At the ML-r²SCAN+rVV10 with HSE06 band edges level, an Er_Mg center in strontium magnesium bismuth fluoride (SrMgBiF) in No. 129 (defect formation energy minimized over growth conditions) (remark: further charges may be stable) shows a defect formation energy with E_F halfway between the VBM and CBM of 1.30 eV.
At the ML-r²SCAN+rVV10 with HSE06 band edges level, an Al_Zn center in ordered ZnTe0.5Se0.5 in No. 8 (defect formation energy minimized over growth conditions) (remark: further charges may be stable) shows a defect formation energy with E_F halfway between the VBM and CBM of 0.18 eV.
At the ML-r²SCAN+rVV10 with HSE06 band edges level, a N_Se center in barium diselenide (BaSe2) in No. 15 (defect formation energy minimized over growth conditions) (remark: further charges may be stable) shows a defect formation energy with E_F halfway between the VBM and CBM of 4.15 eV.
According to ML-r²SCAN+rVV10 with HSE06 band edges, a F_i center in CsScWO3F4 in No. 1 (defect formation energy minimized over growth conditions) (remark: further charges may be stable) has a defect formation energy with E_F halfway between the VBM and CBM of 1.38 eV.
According to ML-r²SCAN with HSE06 band edges, a Li_Mg center in olivine-type Mg2SiSe4 (defect formation energy minimized over growth conditions) (remark: further charges may be stable) has a defect formation energy with E_F halfway between the VBM and CBM of -0.25 eV.
At the ML model of the study of a defect (r²SCAN, against HSE06's band edges) level, a Ho substitutional on Pb in rhombohedral Pb₂ScNbO₆ in R3 (remark: further charges may be stable) shows a defect formation enthalpy at mid-gap E_F under the growth conditions most favourable to the defect of 0.44 eV.
At the ML-r²SCAN with HSE06 band edges level, a Sb_Ge center in orthorhombic CaGe2O5 (defect formation energy minimized over growth conditions) (remark: further charges may be stable) shows a defect formation energy with E_F halfway between the VBM and CBM of -0.37 eV.
According to ML-r²SCAN with HSE06 band edges, a Cl_O center in mercury niobium oxide (HgNb2O6) in No. 60 (defect formation energy minimized over growth conditions) (remark: further charges may be stable) has a defect formation energy with E_F halfway between the VBM and CBM of 1.23 eV.
At the ML model of the study of a defect (r²SCAN, against HSE06's band edges, with one trapped carrier's self-interaction removed) level, Au on Mg's site in MgO in Fm-3m (remark: further charges may be stable) shows a defect formation enthalpy at mid-gap E_F under the growth conditions most favourable to the defect of 3.22 eV.
According to ML-r²SCAN with HSE06 band edges, a Sb_i center in ScSbO4 in No. 13 (defect formation energy minimized over growth conditions) (remark: further charges may be stable) has a defect formation energy with E_F halfway between the VBM and CBM of 2.87 eV.
According to ML-r²SCAN with HSE06 band edges, a N_O center in orthorhombic perovskite praseodymium indate (defect formation energy minimized over growth conditions) (remark: further charges may be stable) has a defect formation energy with E_F halfway between the VBM and CBM of 2.80 eV.
At the ML-r²SCAN with HSE06 band edges level, a F_O center in calcium molybdate (CaMoO4) in No. 14 (defect formation energy minimized over growth conditions) (remark: further charges may be stable) shows a defect formation energy with E_F halfway between the VBM and CBM of 0.31 eV.
According to ML-r²SCAN with HSE06 band edges, a H_i center in magnesium sulphate (MgSO4) in No. 63 (defect formation energy minimized over growth conditions) (remark: further charges may be stable) has a defect formation energy with E_F halfway between the VBM and CBM of 2.08 eV.
At the ML-r²SCAN with HSE06 band edges level, a Mg_Al center in ordered AgAlSe1.5S0.5 in No. 5 (defect formation energy minimized over growth conditions) (remark: further charges may be stable) shows a defect formation energy with E_F halfway between the VBM and CBM of 0.35 eV.
At the ML-r²SCAN+rVV10 with HSE06 band edges level, a Pb_S center in GePbS3 in No. 5 (defect formation energy minimized over growth conditions) (remark: further charges may be stable) shows a defect formation energy with E_F halfway between the VBM and CBM of 1.73 eV.
According to ML-r²SCAN with HSE06 band edges, a F_Pb center in strontium lead cadmium fluoride (SrPb2CdF8) in No. 47 (defect formation energy minimized over growth conditions) (remark: further charges may be stable) has a defect formation energy with E_F halfway between the VBM and CBM of 0.21 eV.
According to an ML model of the study of a defect (r²SCAN, against HSE06's band edges), a H_i center in ordered Sn0.5Ge0.5Te0.5Se0.5 in No. 8 (remark: further charges may be stable) has a defect formation enthalpy at mid-gap E_F under the growth conditions most favourable to the defect of 1.40 eV.
At the ML model of the study of a defect (r²SCAN+rVV10, against HSE06's band edges, with one trapped carrier's self-interaction removed) level, Si on S's site in ZnCdS2 in P42/m (remark: further charges may be stable) shows a defect formation enthalpy at mid-gap E_F under the growth conditions most favourable to the defect of 3.33 eV.
According to ML-r²SCAN with HSE06 band edges, Al on At's site in SrCuAtO6 in F-43m (in the growth that favours it most) (remark: further charges may be stable) has a defect formation energy with E_F halfway between the VBM and CBM of 2.27 eV.
According to ML-r²SCAN+rVV10 with HSE06 band edges, interstitial H in BiOCl in P4/nmm (in the growth that favours it most) (remark: further charges may be stable) has a defect formation energy with E_F halfway between the VBM and CBM of 0.59 eV.
At the ML-r²SCAN with HSE06 band edges level, an Al_Hf center in ordered Hf0.875Zr0.125O2 in No. 2 (defect formation energy minimized over growth conditions) (remark: further charges may be stable) shows a defect formation energy with E_F halfway between the VBM and CBM of 1.08 eV.
According to ML-r²SCAN with HSE06 band edges, a Te_Sr center in strontium tin telluride (SrSnTe2) in No. 12 (defect formation energy minimized over growth conditions) (remark: further charges may be stable) has a defect formation energy with E_F halfway between the VBM and CBM of 1.12 eV.
At the ML-r²SCAN with HSE06 band edges level, a N_S center in zinc sulphide (ZnS) in No. 156 (defect formation energy minimized over growth conditions) (remark: further charges may be stable) shows a defect formation energy with E_F halfway between the VBM and CBM of 1.48 eV.
According to ML-r²SCAN with HSE06 band edges, a La_i center in lanthanum magnesium sulfide (LaMgS2) in No. 14 (defect formation energy minimized over growth conditions) (remark: further charges may be stable) has a defect formation energy with E_F halfway between the VBM and CBM of 3.37 eV.